Estimated by a model fitted to DFT

Calculations on a Li–vacancy defect pair ($\mathrm{Li_{W}}$–$\mathrm{V_{Se}}$) in 2H-tungsten diselenide with ML-estimated HSE06 yield an E$_{b}$ (positive if bound) for $\mathrm{Li_{W}}^{•}$ + $\mathrm{V_{Se}}^{×}$ ⇌ ($\mathrm{Li_{W}}$–$\mathrm{V_{Se}}$)$^{•}$ of 1.54 eV.

Calculations on a Ti–Cu defect pair ($\mathrm{Ti_{Hf}}$–$\mathrm{Cu_{i}}$) in monoclinic hafnium oxide with surrogate HSE06 yield an E$_{b}$ (positive if bound) for Fermi level at the host's own trapped hole's level of 0.32 eV.

Calculations on B on In's site next to Ti on In's site in bixbyite In2O3 (Ia-3) with ML-HSE06 yield an E$_{b}$ (positive if bound) for Fermi energy at the conduction band edge of 0.15 eV.

Calculations on a Be–vacancy defect pair ($\mathrm{Be_{La}}$–$\mathrm{V_{O}}$) in rhombohedral perovskite lanthanum aluminate with surrogate HSE06 yield an E$_{b}$ (positive if bound) for $\mathrm{Be_{La}}$′ + $\mathrm{V_{O}}^{×}$ ⇌ ($\mathrm{Be_{La}}$–$\mathrm{V_{O}}$)′ of 0.25 eV.

Calculations on a Si–O defect pair ($\mathrm{Si_{Ga}}$–$\mathrm{O_{i}}$) in monoclinic IGZO (No. 10) (an ordered alloy) with estimated HSE06 yield an E$_{b}$ (positive if bound) for $\mathrm{Si_{Ga}}^{•}$ + $\mathrm{O_{i}}$′′ ⇌ ($\mathrm{Si_{Ga}}$–$\mathrm{O_{i}}$)′ of 0.98 eV.

Calculations on a Mg–Co defect pair ($\mathrm{Mg_{C}}$–$\mathrm{Co_{i}}$) in cubic carbon (No. 227) with ML-HSE06 yield an E$_{b}$ (positive if bound) for $\mathrm{Mg_{C}}$′′ + $\mathrm{Co_{i}}^{•}$ ⇌ ($\mathrm{Mg_{C}}$–$\mathrm{Co_{i}}$)′ of 3.72 eV.

Calculations on a vacancy–C defect pair ($\mathrm{V_{F}}$–$\mathrm{C_{i}}$) in cubic calcium fluoride (No. 225) with surrogate HSE06 yield an E$_{b}$ (positive if bound) for $\mathrm{V_{F}}^{•}$ + $\mathrm{C_{i}}^{×}$ ⇌ ($\mathrm{V_{F}}$–$\mathrm{C_{i}}$)$^{•}$ of 1.03 eV.

Calculations on Se on O's site next to Si on O's site in HfZrO4 (Pc) (an ordered alloy) with ML-HSE06 yield an E$_{b}$ (positive if bound) for $\mathrm{Se_{O}}^{×}$ + $\mathrm{Si_{O}}$′′ ⇌ ($\mathrm{Se_{O}}$–$\mathrm{Si_{O}}$)′′ of 0.46 eV.